# Predictions of a model fitted to DFT for possibly hypothetical materials (not first-principles results)

amorphous germanium-arsenic-sulfur (16 at.% Ge, 24 at.% As and 60 at.% S) | ML-r²SCAN+rVV10 (remark: a learned potential made the glass) | energy of formation from the elements -0.2 eV/atom
a-Si26.8Al9.4O56.2N7.7 | ML-r²SCAN+rVV10 (remark: a learned potential made the glass) | energy of formation from the elements -2.7 eV/atom
amorphous Hf38As30Se16S16 | ML-r²SCAN+rVV10 (remark: a learned potential made the glass) | energy of formation from the elements -1.1 eV/atom
amorphous Ti60B40 oxynitride with 15% N | ML-r²SCAN+rVV10 (remark: a learned potential made the glass) | energy of formation from the elements -2.7 eV/atom
titanium-nickel metallic glass (95 at.% Ti and 5 at.% Ni, mass density 3.262 g cm⁻³) | ML-r²SCAN+rVV10 (remark: a learned potential made the glass) | energy of formation from the elements 0.3 eV/atom
a-Hf26.9La10O51.8N11.4 | ML-r²SCAN+rVV10 (remark: a learned potential made the glass) | energy of formation from the elements -3.4 eV/atom
amorphous silicon-antimony-selenium-sulfur (7 at.% Si, 22 at.% Sb, 67 at.% Se and 4 at.% S) | ML-r²SCAN+rVV10 (remark: a learned potential made the glass) | energy of formation from the elements -0.2 eV/atom
amorphous Si84Nb16 oxynitride with 48% N | ML-r²SCAN+rVV10 (remark: a learned potential made the glass) | energy of formation from the elements -1.9 eV/atom
a-Si25.2Al6.9Ge2.4O65.5 | ML-r²SCAN+rVV10 (remark: a learned potential made the glass) | energy of formation from the elements -2.9 eV/atom
tungsten-yttrium metallic glass (73 at.% W and 27 at.% Y) | ML-r2SCAN (remark: a learned potential made the glass) | energy of formation from the elements 0.5 eV/atom
amorphous Hf74La10Ta8Pb8 oxide | ML-r²SCAN+rVV10 (remark: a learned potential made the glass) | energy of formation from the elements -3.6 eV/atom
a-Al19.6Si14.7Sc6.5O40.9N18.4 | ML-r²SCAN+rVV10 (remark: a learned potential made the glass) | energy of formation from the elements -2.6 eV/atom
amorphous Ge58Ti18Zr16Ta8 oxide | ML-r²SCAN+rVV10 (remark: a learned potential made the glass) | energy of formation from the elements -2.4 eV/atom
amorphous Fe34Ni48P18 | ML-r2SCAN (remark: a learned potential made the glass) | energy of formation from the elements -0.2 eV/atom
amorphous Si39P33Ta28 oxide | ML-r²SCAN+rVV10 (remark: a learned potential made the glass) | energy of formation from the elements -2.7 eV/atom
amorphous As49Sn23Zn22Hf6 oxide | ML-r²SCAN+rVV10 (remark: a learned potential made the glass) | energy of formation from the elements -1.8 eV/atom
iron-tantalum-boron metallic glass (77 at.% Fe, 8 at.% Ta and 15 at.% B) | ML-r2SCAN (remark: a learned potential made the glass) | energy of formation from the elements 0.1 eV/atom
amorphous nickel-oxygen (96 at.% Ni and 4 at.% O, mass density 2.423 g cm⁻³) | ML-r²SCAN+rVV10 (remark: a learned potential made the glass) | energy of formation from the elements 0.2 eV/atom
amorphous P49B41N10 at 1.739 g/cm³ | ML-r²SCAN+rVV10 (remark: a learned potential made the glass) | energy of formation from the elements 0.0 eV/atom
amorphous Fe73B18Hf9 | ML-r2SCAN (remark: a learned potential made the glass) | energy of formation from the elements 0.0 eV/atom
a-Si17.4Ta8.4P5.3O68.9 | ML-r²SCAN+rVV10 (remark: a learned potential made the glass) | energy of formation from the elements -2.8 eV/atom
amorphous B71W16N9H4 at 2.326 g/cm³ | ML-r²SCAN+rVV10 (remark: a learned potential made the glass) | energy of formation from the elements 0.0 eV/atom
a-Ti17.3Nb9.8Al3.7Li3O66.2 | ML-r²SCAN+rVV10 (remark: a learned potential made the glass) | energy of formation from the elements -3.1 eV/atom
amorphous silver-antimony-boron-sulfur (67 at.% Ag, 9 at.% Sb, 16 at.% B and 8 at.% S) | ML-r²SCAN+rVV10 (remark: a learned potential made the glass) | energy of formation from the elements 0.1 eV/atom